Properties predicted by machine learning for known or invented materials.

ML-r2SCAN+rVV10 gives amorphous germanium-nitrogen-oxygen-hydrogen (8 at.% Ge, 6 at.% N, 58 at.% O and 28 at.% H, mass density 2.161 g cm⁻³) (remark: a learned potential made the glass) a Young's modulus of 69 GPa.
ML-hybrid DFT (HSE06) gives monoclinic Mg3Ge8P14 (space group P2_1/c) an E_f of -0.17 eV/atom.
ML-DFT (r2SCAN) gives monoclinic Mg2CuO3 (space group C2/m) an elastic shear modulus of 101 GPa.
ML-DFT (r2SCAN) predicts that orthorhombic AuInZn2Ca6 (space group Cmcm) has an E_f of -0.39 eV/atom.
ML-r2SCAN+rVV10 predicts that the La(111)/TaC(110) (rock salt structure) interface (remark: this method failed a lab check) has an ideal work of separation of 3.96 J/m².
ML-r2SCAN+rVV10 with HSE06 band edges gives the KH(100)/TaVO5(100) interface a VBO (film relative to the substrate) of 2.88 eV.
ML-r2SCAN+rVV10 with HSE06 band edges gives the ScAlCO(01-12)/LuNiSb(100) interface a VBO (film relative to the substrate) of -0.35 eV.
an ML model of the study of adsorption in HSE06+D4 (starting from r2SCAN's structures) gives a (0001)-oriented rhombohedral Al3Zn2Mn3 surface (space group R3m) a ΔE_ads of H (HSE06-D4) of -0.26 eV.